Surrogate-model predictions

cubic HfB12(110) grown on cubic Na(110) by estimated r2SCAN+rVV10 -> work of separation 1.9 J/m2
cubic Mo3Si(100) grown on hexagonal Zr2InN(0001) by estimated r2SCAN+rVV10 -> work of separation 4.2 J/m2
tetragonal NbP(001) grown on rhombohedral GeTe(11-20) by estimated r2SCAN+rVV10 (remark: this method failed a lab check: work of separation) -> work of separation 2.6 J/m2
KBr(001) covered by Sb(0001) by estimated r2SCAN+rVV10 (remark: this method failed a lab check: a work of adhesion's change between two substrates) -> work of separation 0.2 J/m2
cubic Ar(110) grown on hexagonal InN(11-20) by estimated r2SCAN+rVV10 -> work of separation 0.2 J/m2
cubic ZrN(100) grown on cubic MgPd(111) by estimated r2SCAN+rVV10 -> work of separation 2.2 J/m2
hexagonal WSe2(0001) grown on rhombohedral CaSnO3(0001) by estimated r2SCAN+rVV10 -> work of separation 0.4 J/m2
cubic Ta3Al2C(100) grown on tetragonal Pd4S(001) by estimated r2SCAN+rVV10 -> work of separation 5 J/m2
cubic Fe3Si(110) grown on cubic ScAl3(100) by estimated r2SCAN+rVV10 -> work of separation 3.4 J/m2
cubic YbIn(110) grown on orthorhombic CaSnO3(010) by estimated r2SCAN+rVV10 (remark: this method failed a lab check: work of separation) -> work of separation 2.4 J/m2
hexagonal TaB2(10-11) grown on cubic CrN(100) by estimated r2SCAN+rVV10 (remark: this method failed a lab check: work of separation) -> work of separation 1.7 J/m2
tetragonal IrO2(100) grown on monoclinic Ni5Ge3(100) by estimated r2SCAN+rVV10 -> work of separation 2.8 J/m2
cubic HfIr3(110) grown on orthorhombic ZrSi(111) by estimated r2SCAN+rVV10 -> work of separation 4.5 J/m2
cubic CoGa(110) grown on hexagonal MoSe2(0001) by estimated r2SCAN+rVV10 (remark: this method failed a lab check: work of separation) -> work of separation 0.8 J/m2
orthorhombic Ru2Si(001) grown on tetragonal CuInS2(103) by estimated r2SCAN+rVV10 (remark: this method failed a lab check: work of separation) -> work of separation 2.4 J/m2
cubic Cs2SnCl6(100) grown on rhombohedral SbI3(10-11) by estimated r2SCAN+rVV10 -> work of separation 0.2 J/m2
tetragonal Cr5B3(101) grown on hexagonal Nb2AlC(0001) by estimated r2SCAN+rVV10 -> work of separation 5.7 J/m2
I4/mmm ZrAl3(001) on P4/mmm TaRu(101) by estimated r2SCAN+rVV10 -> work of separation 3.8 J/m2
P-4m2 InGaSb2(001) [zincblende (100)] on Fd-3m ZnRh2O4(100) by estimated r2SCAN+rVV10 -> work of separation 2.2 J/m2
orthorhombic HfGe2(010) grown on tetragonal Cu2ZnGeSe4(101) by estimated r2SCAN+rVV10 (remark: this method failed a lab check: work of separation) -> work of separation 1.9 J/m2
cubic TbHg(100) grown on tetragonal BaCu2O2(001) by estimated r2SCAN+rVV10 (remark: this method failed a lab check: work of separation) -> work of separation 3 J/m2
tetragonal Nb5Te4(100) grown on monoclinic Cu2GeS3(010) by estimated r2SCAN+rVV10 (remark: this method failed a lab check: work of separation) -> work of separation 0.8 J/m2
tetragonal V3S(110) grown on cubic ScAl3(110) by estimated r2SCAN+rVV10 -> work of separation 2.4 J/m2
P63/mmc Sr(10-11) on I4/mcm Ta2Ni(110) by estimated r2SCAN+rVV10 -> work of separation 2.3 J/m2
orthorhombic CaAg(010) grown on cubic LaN(100) by estimated r2SCAN+rVV10 (remark: this method failed a lab check: work of separation) -> work of separation 0.8 J/m2
cubic HoS(100) grown on tetragonal ZnSnP2(110) by estimated r2SCAN+rVV10 (remark: this method failed a lab check: work of separation) -> work of separation 1.2 J/m2
cubic Nb3Sn(110) grown on orthorhombic HfSi(110) by estimated r2SCAN+rVV10 -> work of separation 4.5 J/m2
hexagonal NiAs(10-11) grown on orthorhombic FeB(001) by estimated r2SCAN+rVV10 -> work of separation 2.8 J/m2
orthorhombic SrN6(011) grown on cubic Cu2O(110) by estimated r2SCAN+rVV10 -> work of separation 0.9 J/m2
orthorhombic Zr3AlN(010) grown on orthorhombic Ca2SnO4(010) by estimated r2SCAN+rVV10 (remark: this method failed a lab check: work of separation) -> work of separation 4.5 J/m2
LaInO3(001) covered by Li(110) by estimated r2SCAN+rVV10 (remark: this method failed a lab check: a work of adhesion's change between two substrates) -> work of separation 2.8 J/m2
cubic ThRh3(110) grown on tetragonal MnPt(001) by estimated r2SCAN+rVV10 -> work of separation 4.7 J/m2